1. α-SrTa$_2$O$_6$(001) covered by cubic NbN(100): ML-r²SCAN+rVV10 with HSE06 band edges (remark: this method failed a lab check) φ$_{Bn}$ 0.30 eV
2. Ba$_6$ZnIn$_6$Ni$_9$Sn$_3$ in P$\bar{4}$m2: ML-r2SCAN meta-GGA Drude plasma energy ħΩ_p 3.10 eV